Machine-learning estimates, not calculations

Ar(111)/RbO(013) junction | ML-predicted r2SCAN+rVV10 | interfacial work of separation 0.1 J m⁻²
In(001)/FeF2(001) junction | ML-predicted r2SCAN+rVV10 (remark: this method failed a lab check: work of separation) | interfacial work of separation 0.8 J m⁻²